monoclinic La3Zn4Sn2 (C2/m) was studied in ML-r2SCAN, where its estimated band gap equals 0.0 eV.

Rb2Ca6Au2PdSb3 (P4mm) was studied in ML-r²SCAN+rVV10, where its shear modulus equals 16 GPa.

amorphous tellurium scandium silicon oxide (Sc/(Te+Sc+Si) = 0.2, Si/(Te+Sc+Si) = 0.19) was studied in ML-r2SCAN (remark: a learned potential made the glass), where its static dielectric constant equals 15.

I-42d CuAlSe2(110) on I-42m Ag2BaGeS4(100) was studied in ML-r²SCAN+rVV10 with HSE06 band edges, where its valence offset (film less substrate) equals -0.1 eV.